β-Ga2O3 (100)/Ta3Sn interface; ML-r2SCAN; areal energy density of the interface: -0.11 J m⁻²
GaN (10-10)/Sc2Pt interface; ML-r2SCAN; areal energy density of the interface: -0.98 J m⁻²
GdSi2 on diamond(111); ML-r2SCAN; areal energy density of the interface: 2.67 J m⁻²
Ru2P on GaN(000-1); ML-r2SCAN; areal energy density of the interface: 1.76 J m⁻²
AlGaAs2 (001)/ZrRu2 interface; ML-r2SCAN; areal energy density of the interface: 0.44 J m⁻²
InAlAs2 (001)/PtSn interface; ML-r2SCAN; areal energy density of the interface: 0.79 J m⁻²
H-terminated diamond (110)/Sc2Pt interface; ML-r2SCAN; areal energy density of the interface: 0.48 J m⁻²
AlGaN2 (0001)/La4Rh3 interface; ML-r2SCAN; areal energy density of the interface: 0.74 J m⁻²
TaPt3 on Si(111), with segregated La; ML-r2SCAN; areal energy density of the interface: -0.15 J m⁻²
3C-SiC (110)/RuO2 interface; ML-r2SCAN; areal energy density of the interface: -3.64 J m⁻²
InGaP2 (001)/ReSi interface; ML-r2SCAN; areal energy density of the interface: 1.37 J m⁻²
Si (001)/Ti2Cu3 interface, with interfacial Te; ML-r2SCAN; areal energy density of the interface: -0.02 J m⁻²
AlGaAs2 (001)/MoRh3 interface; ML-r2SCAN; areal energy density of the interface: 0.60 J m⁻²
Si (111)/WGe2 interface, with interfacial Se; ML-r2SCAN; areal energy density of the interface: 0.97 J m⁻²
ZnTe (001)/VSn2 interface; ML-r2SCAN; areal energy density of the interface: 0.67 J m⁻²
Ga2AsP (001)/Sn interface; ML-r2SCAN; areal energy density of the interface: 0.50 J m⁻²